Compound, Space group, Case, Method, Remark, Result
GaP0.3125Sb0.6875/Al0.5Ga0.5As on GaAs(001), -, -, ML-HSE06 with spin–orbit coupling, this method failed a lab check, CBM of the second layer relative to the first layer 0.10 eV
Fe2CoSe4, "Cm, No. 8", "migration of the Se vacancy, path: the easiest", ML-r2SCAN on a learned potential's paths, -, barrier height for migration 1.00 eV
Nb3SBr7, "P3m1, No. 156", Br vacancy, ML-DFT-HSE06, further charges may be stable, (+/0) charge transition level above the VBM 1.00 eV
"cubic beryllium telluride (110) deposited on hexagonal molybdenum ditelluride (0001), coincidence cell 2", -, -, ML-r2SCAN+rVV10, this method failed a lab check, work per unit area to separate the interface into two free surfaces 0.23 J/m^2
"FeZn13 on Si(110), with segregated In", -, -, ML-DFT-r2SCAN, -, interfacial energy γ 0.96 J/m^2
ordered SrHf0.5Zr0.5O3, "Fm-3m, No. 225", -, ML-r2SCAN+U, without LO-TO splitting, maximum zone-center phonon frequency (no LO-TO splitting) 849 cm-1
AuAg2AsS4, "I-4, No. 82", (101) surface, ML-DFT-r2SCAN, -, ionization potential (IP) 5.54 eV
Ga4Au3AgHf2, "P-4m2, No. 115", -, ML-DFT-r2SCAN, -, estimated energy band gap 0.00 eV
Co3MnCa2, "R-3m, No. 166", (21-31) surface, ML-DFT-r2SCAN, -, specific surface energy 1.02 J/m^2
PdBi10O9Br10, "P-4, No. 81", -, ML-r2SCANh, -, ε∞ 5.62
amorphous Ge9Se91, -, -, an ML model of a learned potential, -, ρ 4.02 g/cm3
"GaAsP (P fraction 0.4375)/AlGaP (Al fraction 0.1875) heterojunction, (001) orientation, at the in-plane lattice constant of In0.3125Ga0.6875P", -, -, ML-HSE06 with spin–orbit coupling, this method failed a lab check, CBM of the second layer relative to the first layer -0.30 eV
CaP3Br4Cl4, "P1, No. 1", -, ML-r2SCAN+U, -, K0 8.0 GPa
La3Ga2Al4, C2/m, -, ML-DFT-r2SCAN, -, estimated energy band gap 0.00 eV
Dy2Mn3Co7, P3m1, -, ML-DFT-r2SCAN, -, E_f -0.11 eV/atom
Na2PO6As, "C2/c, No. 15", "(100) surface, from the bulk band edges", ML-DFT-HSE06, -, ionization potential (IP) 7.43 eV
VScSi, "Pnma, No. 62", "vanadium–silicon anti-site defect pair, charge: 0", ML-DFT-r2SCAN, -, energy required to interchange two atoms on nearby lattice sites 2.49 eV
"In0.1875Ga0.8125As0.25Sb0.75/indium arsenide heterojunction, (001) orientation, at the in-plane lattice constant of In0.75Al0.25As", -, -, ML-HSE06 with spin–orbit coupling, this method failed a lab check, VBM of the first layer relative to the second layer 0.53 eV
La2AgSb, P4/mmm, (110) surface, an ML model of the study of adsorption in HSE06 (starting from r2SCAN's structures), -, adsorption energy E_ads of CH3 calculated with the HSE06 hybrid functional 0.32 eV
BiGaLa3P3N8, "Cm, No. 8", (20-1) surface, ML-DFT-r2SCAN, -, ionization potential (IP) 3.96 eV
Mo2O11P2, "Pnma, No. 62", F at the O position, ML-DFT-HSE06, further charges may be stable, (+/0) charge transition level above the VBM 2.74 eV
melt-quenched amorphous Ni52B48, -, -, ML-DFT-r2SCAN, a learned potential made the glass; the modulus is about 15% above a fully relaxed glass's, elastic modulus 183 GPa
In2PdSiSe6, "P-1, No. 2", -, ML-r2SCAN+rVV10, -, electron band mass 0.86 m_e
ordered ZnGa0.75Al0.25, "Pmmm, No. 47", -, ML-DFT-r2SCAN, -, E_f 0.07 eV/atom
FeMnLaC2, "I-4m2, No. 119", (112) surface, ML-DFT-r2SCAN, -, workfunction 3.15 eV
BaY2PdO5, P4/mbm, -, ML-DFT-r2SCAN, -, εs 23.9
melt-quenched amorphous 86.4SiO2·13.6Ta2O5, -, -, ML-DFT-r2SCAN, a learned potential made the glass, estimated bandgap with tail states 4.26 eV
defect pyrochlore TaCsTeO6, "Imma, No. 74", -, ML-DFT-r2SCAN, -, estimated energy band gap 3.17 eV
Al3Sb on amorphous ZrO2 with 2 O/nm² between them, -, -, ML-DFT-r2SCAN, a learned potential made the glass, work of separation W_sep without relaxation 2.61 J/m^2
Nb5Si3N, "P63/mcm, No. 193", (10-11) surface, ML-DFT-PBEsol, -, workfunction 3.94 eV
Rh(111) on Li3PO4(110) (lithiophosphate structure), -, -, ML-r2SCAN+rVV10, this method failed a lab check, reversible work per unit area to separate the interface into two free surfaces 0.68 J/m^2
AlSb, P63mc, "Si on Al's site, in the growth that favours it most", ML-r2SCAN+rVV10 with HSE06 band edges, further charges may be stable, defect formation energy at mid-gap 1.02 eV